Task: estimate the ML-r2SCAN + spin-orbit coupling result for monoclinic C₉H₃Sb₃ [P2₁].
Answer: r²SCAN energy gap with spin-orbit interaction 1.45 eV

Q: What does ML-r2SCAN + spin-orbit coupling give for hexagonal SrTlP₃O₉ [P6̄c2]?
A: The r²SCAN energy gap with spin-orbit interaction is 4.71 eV.

Q: What does ML-r2SCAN + spin-orbit coupling give for Cs2Bi2Ga2Te7 [P-3m1]?
A: The r²SCAN energy gap with spin-orbit interaction is 0.23 eV.

Q: What does ML-r2SCAN + spin-orbit coupling give for orthorhombic ZnCdSSe [I2₁2₁2₁]?
A: The r²SCAN energy gap with spin-orbit interaction is 1.53 eV.

Task: estimate the ML-r2SCAN + spin-orbit coupling result for monoclinic (KrF₂)₂·HF [Cm].
Answer: r²SCAN energy gap with spin-orbit interaction 3.75 eV

Q: What does ML-r2SCAN + spin-orbit coupling give for monoclinic ReLi₂H₉ [Cm]?
A: The r²SCAN energy gap with spin-orbit interaction is 4.98 eV.

Q: What does ML-r2SCAN + spin-orbit coupling give for monoclinic Ca₇Sr₂Ba₄F₂₆ [C2/c]?
A: The r²SCAN energy gap with spin-orbit interaction is 7.59 eV.

Q: What does ML-r2SCAN + spin-orbit coupling give for Sm3GaS6 [R3m] (remark: 4f levels left out)?
A: The r²SCAN energy gap with spin-orbit interaction is 2.09 eV.

Task: estimate the ML-r2SCAN + spin-orbit coupling result for tetragonal KHgSF [P4/nmm].
Answer: r²SCAN energy gap with spin-orbit interaction 1.50 eV

Q: What does ML-r2SCAN + spin-orbit coupling give for trigonal Ca₂NH [P3̄m1]?
A: The r²SCAN energy gap with spin-orbit interaction is 2.30 eV.

Q: What does ML-r2SCAN + spin-orbit coupling give for orthorhombic SBr₃F [Pmn2₁]?
A: The r²SCAN energy gap with spin-orbit interaction is 2.21 eV.

Q: What does ML-r2SCAN + spin-orbit coupling give for C12H9BrIN3O3 [Cc]?
A: The r²SCAN energy gap with spin-orbit interaction is 2.06 eV.

Q: What does ML-r2SCAN + spin-orbit coupling give for orthorhombic Cs₃IF₂ [Immm]?
A: The r²SCAN energy gap with spin-orbit interaction is 4.40 eV.

Q: What does ML-r2SCAN + spin-orbit coupling give for Pr(OH)2F [C2/c] (remark: 4f levels left out)?
A: The r²SCAN energy gap with spin-orbit interaction is 5.42 eV.

Task: estimate the ML-r2SCAN + spin-orbit coupling result for C38H30S2O2P2Ru [P-1].
Answer: r²SCAN energy gap with spin-orbit interaction 2.59 eV

Task: estimate the ML-r2SCAN + spin-orbit coupling result for triclinic C₇Ba₁₄CdN₂O₁₁P₂ [P1̄].
Answer: r²SCAN energy gap with spin-orbit interaction 1.12 eV

Task: estimate the ML-r2SCAN + spin-orbit coupling result for monoclinic C₃H₇O₅Nb [P2₁/c].
Answer: r²SCAN energy gap with spin-orbit interaction 4.03 eV

Task: estimate the ML-r2SCAN + spin-orbit coupling result for hexagonal Ca₂MoO₇Se [P6₃/mmc].
Answer: r²SCAN energy gap with spin-orbit interaction 3.76 eV

Task: estimate the ML-r2SCAN + spin-orbit coupling result for monoclinic SeBiO₄ [C2/c].
Answer: r²SCAN energy gap with spin-orbit interaction 2.06 eV

Q: What does ML-r2SCAN + spin-orbit coupling give for RbCa4Cd2As3Se6 [P-1]?
A: The r²SCAN energy gap with spin-orbit interaction is 1.20 eV.

Task: estimate the ML-r2SCAN + spin-orbit coupling result for monoclinic Sn₂Cu₄FeMnSe₄S₄ [C2].
Answer: r²SCAN energy gap with spin-orbit interaction 0.34 eV

Q: What does ML-r2SCAN + spin-orbit coupling give for monoclinic AgNaSiF₆ [P2₁/c]?
A: The r²SCAN energy gap with spin-orbit interaction is 3.55 eV.

Task: estimate the ML-r2SCAN + spin-orbit coupling result for Cd4Al6O13 [I-43m].
Answer: r²SCAN energy gap with spin-orbit interaction 2.93 eV

Task: estimate the ML-r2SCAN + spin-orbit coupling result for orthorhombic Li₃PSe₄ [Pmn2₁].
Answer: r²SCAN energy gap with spin-orbit interaction 2.11 eV